compound  space group  functional  cell volume per atom [Å³/atom]
RaPoAs2PAu2  P-6m2, no. 187  ML-r2SCAN  27.3